Estimated by a model fitted to DFT

{"formula": "Pm-3m TbMg(100) on Cmcm LaRh(111)", "xc": "ML-r²SCAN+rVV10", "work of interfacial separation [J/m^2]": 1.86}